ML-DFT-r2SCAN gives a neutral Ir-site vacancy in ZnIr$_{11}$Ba (C2/m) (Ir-rich limit) a formation energy of 0.76 eV. ML-DFT-r2SCAN gives a (201)-oriented surface of AuLi$_5$O$_4$ (C2/m) (from the bulk band edges) an ionization energy of 4.46 eV. ML-DFT-r2SCAN predicts that an IrZr gate electrode on HfSiO$_4$ (remark: a learned potential made the glass; this method failed a lab check) has an effective work function of 3.98 eV. ML-DFT-r2SCAN predicts that V2Ni3Pt6Rh3 (P-6m2) has an estimated band gap of 0.00 eV. ML-r2SCAN+rVV10 gives amorphous Pd45H31N24 at 2.170 g/cm³ (remark: a learned potential made the glass) a Young's modulus of 88 GPa. an ML model of a dielectric-dependent hybrid + spin-orbit coupling gives the β-(Al$_{0.75}$Ga$_{0.25}$)$_2$O$_3$/β-(Al$_{0.625}$Ga$_{0.375}$)$_2$O$_3$ interface on a (010) β-Ga$_2$O$_3$ substrate (remark: this method failed a lab check) an electron barrier from the first layer into the second of -0.17 eV. ML-DD-r2SCANH gives erbium orthoborate (Ama2) (remark: 4f levels left out) an estimated band gap of 8.10 eV. ML-r2SCAN+rVV10 predicts that a neutral As vacancy in GdGa3As4 (P-43m) (As-rich) has a formation energy of 2.73 eV.